Machine-learning estimates, not calculations

We ran ML-HSE06 on a single Zn atom replacing Ti with H at an interstitial site as its nearest neighbour in rutile TiO2 and found that its binding energy of the neutral pair is 2.78 eV.
We ran ML-predicted HSE06 on the first-neighbour pair formed by Lu on the Si sublattice and the V_O defect in quartz (SiO2) (P3221) and found that its binding energy (positive if they attract) (between neutral defects) is 2.98 eV.
When Mn on In's site next to interstitial Cu in bixbyite In2O3 is calculated with ML-HSE06 (remark: shallow levels aren't counted), the transition level for +3/+2 relative to the VBM is 0.61 eV.
We ran surrogate HSE06 on the nearest-neighbour pair of the Co_i defect and one Au atom in place of a host C atom in cubic diamond (C) and found that its binding energy for all-neutral constituents is 5 eV.
When As substituting for O in the first coordination shell of substitutional Zr on the Ga site in β-Ga2O3 is calculated with ML-estimated HSE06, the Fermi-level-dependent binding energy at mid-gap is -0.51 eV.
When mobile interstitial C, q = +2 in HfO2 (monoclinic) is calculated with surrogate HSE06, the diffusion barrier is 1.44 eV.
When the first-neighbour pair formed by W on the La sublattice and the Hf_Al substitutional defect in rhombohedral LaAlO3 is calculated with surrogate HSE06 (remark: shallow levels aren't counted), the E(+4/+3) − E_VBM is 2.36 eV.
When an interstitial Co atom and a single Zr atom replacing Ga side by side in wurtzite GaN (P63mc) is calculated with ML-HSE06, the binding energy (positive if they attract) (Fermi level at the conduction band's bottom) is -0.08 eV.
When the nearest-neighbour configuration of the Te-on-Si substitution and Fe at an interstitial site in Si-I is calculated with surrogate HSE06 (remark: shallow levels aren't counted), the ε(+1/0) referenced to the valence band edge is 0.89 eV.
We ran ML-HSE06 on a S_O substitution beside magnesium on the aluminum site in sapphire (Al2O3) and found that its binding energy for E_F pinned at mid-gap is 0.01 eV.
When the Ga-on-Si substitution directly beside a vacant N site in Si2N2O (Cmc21) is calculated with estimated HSE06, the neutral-state association energy is 4.28 eV.
We ran surrogate HSE06 on one Sn atom in place of a host Mo atom paired with an interstitial H atom at nearest-neighbour distance in bulk 2H-MoS2 and found that its charge-neutral pair binding energy is 1.49 eV.
When a complex of S substituting for N and Zn on the B site in bulk hexagonal BN is calculated with ML-HSE06, the binding energy (attraction positive) for S_N(+1) + Zn_B(0) → S_N–Zn_B(+1) is 1.02 eV.
We ran ML-predicted HSE06 on interstitial Pt atoms in the 0 charge state in tetragonal ZrO2 and found that its migration barrier is 1.76 eV.
We ran surrogate HSE06 on a Li_i interstitial beside boron in place of one beryllium atom in wurtzite BeO and found that its binding energy (positive if they attract) (B_Be(-3) + Li_i(-1) → B_Be–Li_i(-4)) is 2.56 eV.
We ran surrogate HSE06 on substitutional Ti on the In site immediately neighbouring Si at a site normally held by In in cubic InP (F-43m) and found that its binding energy with pair and constituents neutral is -0.02 eV.